# Values estimated by a neural network for possibly hypothetical materials (not first-principles results)

BaNiO3(11-20) (P6_3/mmc)/CuAl2(110) (I4/mcm) stack; ML-r2SCAN+rVV10 (remark: this method failed a lab check); work of separation (WoS) 3.59 J/m²